# Surrogate-model predictions for possibly hypothetical materials

1. monolayer Bi2Se3 on TaS2: ML-r²SCAN+rVV10 with HSE06 band edges (remark: this method failed a lab check) E_c − E_F at the interface 0.47 eV
2. Pb3Na2Br8 (R-3m, rhombohedral): ML-r²SCAN+rVV10 K_0 16.8 GPa